Surrogate-model predictions (not simulated directly)

ML-r²SCAN predicts that a ScRu contact to SiGe(110) has a γ_int of -0.6 J m-2. ML-r²SCAN gives a stack with a mixed oxide of gallium (75%) and bismuth (25%) between amorphous SiO2 and amorphous HfO2 (remark: a learned potential made the glass; this method failed a lab check; the HfO2 is largely crystalline) a threshold voltage shift ΔVth of -0.16 V. ML-r²SCAN gives Se6Si2Ti in C2/c an electronic contribution to the dielectric constant from r2SCAN of 9. ML-r²SCAN+rVV10 with HSE06 band edges gives Cmc21 Si2N2O(010) on Fm-3m MgS(100) a valence band discontinuity ΔEv (positive if higher in Si2N2O) of -0.6 eV.